Estimated by a model fitted to DFT

crystal	space group	case	functional	remark	result
YOF	R-3m	migration of interstitial N, rhombohedral, charge +1	surrogate r2SCAN	-	rate-limiting migration barrier 1.47 eV
α-Al2O3	-	Cd substituting for Al paired with Cd substituting for Al at nearest-neighbour distance	estimated HSE06	-	binding energy when E_F lies at the conduction band's bottom -0.48 eV
hexagonal La2O3	-	Y_La-Mn_i complex	estimated HSE06	-	association energy for Y_La(0) + Mn_i(+1) → Y_La–Mn_i(+1) 0.32 eV
germanium	-	Si substituting for Ge next to Sn at a Ge site	ML-predicted HSE06	-	binding energy (positive if they attract) (Si_Ge(0) + Sn_Ge(0) → Si_Ge–Sn_Ge(0)) 0.01 eV
α-quartz SiO2	-	P on Si's site next to S on O's site	ML-predicted HSE06	shallow levels aren't counted	+1/-1 charge-state transition energy above the VBM 5.55 eV
silicon	-	first-neighbour pair formed by the Sn_Si substitutional defect and substitutional Ti on the Si site	ML-HSE06	-	binding energy at E_F = the conduction band's bottom 0.08 eV
zinc-blende ZnTe	-	diffusing Hf interstitials, q = +1	estimated HSE06	-	diffusion barrier 1.76 eV
3C-SiC	-	Sb_Si substitutional defect in the first coordination shell of interstitial Cu	surrogate HSE06	shallow levels aren't counted	+2/0 level, VBM-referenced 1.67 eV